Values estimated by a neural network (not first-principles results).

ML-DFT (r2SCAN) gives the amorphous ZrO2/Sb3Si interface (remark: a learned potential made the glass) a work of adhesion Wad for rigid separation of 0.48 J/m2.
ML-DFT (r2SCAN) predicts that the amorphous HfSiO4/largely disordered AlBe interface (remark: a learned potential made the glass) has a work of adhesion Wad for rigid separation of 1.64 J/m2.
ML-DFT (r2SCAN) predicts that the amorphous ZrO2/BaCu interface, with 4.5 interfacial O atoms per nm² (remark: a learned potential made the glass) has a work of adhesion Wad for rigid separation of 2.87 J/m2.
ML-DFT (r2SCAN) gives the amorphous HfSiO4/CoSb interface (remark: a learned potential made the glass) a work of adhesion Wad for rigid separation of 0.05 J/m2.